Estimates, from a fitted model

# ML-estimated volume modulus [GPa]; ML-estimated thermal conductivity [W/(m K)]
In₀.₄₃₁₂Tb₀.₁₀₇₈Nb₃Te₄ 74, 1.44
Zr2.86N2.74O1.26 211, 8.0
BiV2S4 70, 1.65
Mn₂.₆Ga₀.₆Al₀.₄ 99, 8.6
ZnGa 68, 74
AuH 59, 10.5
Ca₂ZnSb₂ 43.0, 1.44
AlCo4 169, 34.9
LuAlAu₂ 124, 23.6
AlTl 45.3, 52
CoCuNi 164, 111
Nb₀.₉₃Ti₀.₀₇RuSb 161, 8.9
Cd₀.₄Ni₀.₆Se 68, 2.08
As₀.₈Sb₀.₂ (R3̄m, no. 166) 46.4, 3.00
Sn4Sb3 42.7, 20.5
ZrCdIn₂N₄ 151, 10.1